Calculated results with some random noise added

- monoclinic HfO2, nearest-neighbor V_O–Ti_Hf pair: approximate HSE06 transition level ε(−/2−) measured from the VBM 4.52 eV
- sapphire (Al2O3), nearest-neighbor V_O–N_O pair: approximate HSE06 transition level ε(0/−) measured from the VBM 4.74 eV
- GaN, nearest-neighbor Fe_Ga–Al_Ga pair: approximate HSE06 transition level ε(0/−) measured from the VBM 2.7 eV
- 4H-SiC, nearest-neighbor O_i–C_i pair: approximate HSE06 transition level ε(2+/+) measured from the VBM 1.03 eV